Properties predicted by machine learning for real and hypothetical materials (not first-principles results).

* orthorhombic Dy4Bi2S9 [Pnma]: ML-r²SCAN energy of formation -1.73 eV/atom